Source of all values: a machine-learned model estimating the named method's output, not calculations or measurements. Some random noise has been added.

System: an overlayer of Os(0001) on YF₃(001) (β-YF3 type) with O at 0.43 monolayer coverage at the buried interface (remark: not checked against measurements); functional: ML-r²SCAN; interfacial work of separation (both surfaces relaxed, impurity retained by the one that binds it more strongly): 0.4 J m⁻².
Density functional theory with ML-r²SCAN puts the interface segregation energy (lowest-energy interface site minus semiconductor bulk site) for GdSi on Ge(110) with interstitial H at the interface (remark: an idealized interface) at -1.01 eV.
With exchange and correlation described by ML-r²SCAN, the bulk-to-interface transfer energy (dopant energy at the best interface site minus that in the semiconductor) for substitutional Ga at the buried interface of Pt₃Si-covered SiGe(001) (remark: an idealized interface) is -0.8 eV.
In the ML-r²SCAN+rVV10 description of the interface between Au(001) and C-terminated WC(0001) (tungsten carbide type) containing 1.0e15 atoms/cm² of F (remark: this method has passed no lab check, and failed one on pairs that react), the relaxed work of adhesion is 0.7 J m⁻².
With the ML-HSE functional, the binding energy of the complex (energy released on pairing) for neutral defects for Hf_i–W_i in HfZrO4 (#7, atomically ordered alloy) works out to about 0.00 eV.
We report the ML-HSE binding energy (positive if they attract) (between neutral defects) for Cl on Se's site next to interstitial S in 2H-WSe2 (P63/mmc) as about 0.7 eV.
The entry for the Mo interstitial at the interface between a-SrO and SiGe(001) (remark: an idealized interface; a learned potential made the glass) records the ML-r²SCAN energy of segregation (dopant at the optimal interface site minus dopant in the semiconductor) as -0.55 eV.
Question: For Sr(001) bonded to Ti-terminated Ti₅Si₃(0001) (Mn5Si3 type) with 1 ML of Si in between (remark: not checked against measurements), what is the relaxed separation work (lower of the values for leaving the impurity on the film or on the substrate) in ML-r²SCAN? Answer: about 1.6 J m⁻².
